# Machine-learning estimates for known or invented materials

We ran ML-DFT-r2SCAN on B4 Cd1 Fe3 [Pmm2] and found that its Im ε_inter at ħω = 3 eV is 13.7.